# Properties predicted by machine learning (not first-principles results)

When Hf in dilute solid solution in fcc Zn is calculated with ML-r²SCAN, the dissolution energy from the elemental solute is -0.21 eV.
When trigonal Ga2MgSe4 (P321) is calculated with ML-r²SCAN+rVV10, the valence-band hole effective mass is 1.55 m_e.
We ran ML-r²SCAN on the crystalline MoY/a-HfO2 interface, interfacial oxygen 2 nm⁻² (remark: a learned potential made the glass) and found that its work of separation with slabs frozen at the interface geometry is 3.75 J/m2.
We ran ML-r²SCAN on amorphous SiO2/HfO2 with a dipole layer of Bi oxide (10.9×10¹⁴ cations/cm²) (remark: a learned potential made the glass; this method failed a lab check; the HfO2 is largely crystalline) and found that its gate threshold voltage shift is -0.719 V.
We ran ML-r²SCAN+rVV10 on BL LuTe3 (remark: this method failed a lab check) and found that its W_sep is 0.391 J/m2.
When orthorhombic AlPt9Hf2 (Pmn21) is calculated with ML-r²SCAN, the shear elastic modulus is 93 GPa.
We ran ML-r²SCAN+rVV10 with HSE06 band edges on a Mg3NF3 (100)/rhombohedral alumina (0001) stack and found that its VBM of the film relative to the substrate is 1.66 eV.
When amorphous germanium-antimony-selenium (13 at.% Ge, 19 at.% Sb and 68 at.% Se) is calculated with an ML model of a learned potential, the density is 4.62 g/cm^3.